F-43m SiC (110) deposited on R-3m RbYS2 (10-11) | ML-r²SCAN+rVV10 (remark: this method failed a lab check) | work of separation: 0.76 J/m^2
amorphous niobium germanium oxide (Ge/(Nb+Ge) = 0.12) | ML-r²SCAN+rVV10 (remark: a learned potential made the glass) | ΔEf: -2.71 eV per atom
Ni (001)/WB (112) interface | ML-r²SCAN+rVV10 (remark: this method failed a lab check) | work of separation: 4.70 J/m^2
Li4TlIn3O8 in P-1 | ML-r²SCAN, quasi-harmonic to first order | αV/3 at 300 K (r2SCAN): 17.3 ×10⁻⁶ K⁻¹
Al3VFe3Pd5Pt3 in P1 | ML-r2SCAN | estimated Eg: 0.00 eV
CsCdBr3 in P6_3/mmc, oxygen-for-bromine substitution | ML-r²SCAN+rVV10 with HSE06 band edges (remark: further charges may be stable) | donor level (+/0) above Ev: 1.55 eV
Ru2NbIn in P4/mmm, (103)-oriented surface | ML-r2SCAN | surface energy per unit area: 2.13 J/m^2
R-3m Cs2O (10-14) deposited on P-6m2 NbN (10-12) | ML-r²SCAN+rVV10 (remark: this method failed a lab check) | work of separation: 1.91 J/m^2
bilayer ZrBr2 | ML-r²SCAN+rVV10 (remark: this method failed a lab check) | work of separation: 0.250 J/m^2
F-43m LuNiSb (110) deposited on Ibam SiSe2 (010) | ML-r²SCAN+rVV10 (remark: this method failed a lab check) | work of separation: 0.75 J/m^2
MgO in P1, vacancy-mediated magnesium self-diffusion, ion charge: 2, path: the easiest | ML-r²SCAN+rVV10 on a learned potential's paths | Em: 1.17 eV
Sr6LaRu3O13 in P6_3/mmc | ML-PBEsol | shear modulus G: 50 GPa
LaC2/H-terminated diamond (111) Schottky junction | ML-r2SCAN | interface energy E_int: -0.02 J/m^2
TaNb2Cr in F-43m | ML-r2SCAN | shear modulus G: 43.8 GPa
amorphous silicon barium oxide (Ba/(Si+Ba) = 0.07) | ML-r²SCAN with HSE06's shift (remark: a learned potential made the glass; this method failed a lab check) | estimated Eg (Tauc): 7.01 eV
Ca3Pa8Si3As15Ru20 in P2/m | ML-r2SCAN | ωp: 1.68 eV
amorphous SiO2/HfO2 with an oxide layer of 50% Ca and 50% Ti | ML-r2SCAN (remark: a learned potential made the glass; this method failed a lab check; the HfO2 is largely crystalline) | threshold voltage shift ΔVth: -0.442 V
TiNb6Co in Amm2 | ML-r2SCAN | ωp: 4.30 eV
Sc (0001) contact to SnS monolayer | ML-r²SCAN+rVV10 with HSE06 band edges (remark: this method failed a lab check) | n-SBH: 0.95 eV
Cs2Cd2Pt2O7 in C2/c, (100)-oriented surface | ML-r²SCAN+rVV10 | surface energy per unit area: 0.44 J/m^2
Rb2Tl8Al10HfGe9O40 in P1 | ML-HSE06 | high-frequency dielectric constant: 2.93
Hf2GeN4 in Pbam | ML-TASK | estimated Eg: 0.81 eV
Zr5Pt2 in C2/c, (11-2)-oriented surface | ML-r2SCAN | surface energy per unit area: 1.81 J/m^2
amorphous SiO2/HfO2 with an oxide layer of 75% V and 25% Li | ML-r2SCAN (remark: a learned potential made the glass; this method failed a lab check; the HfO2 is largely crystalline) | threshold voltage shift ΔVth: -0.522 V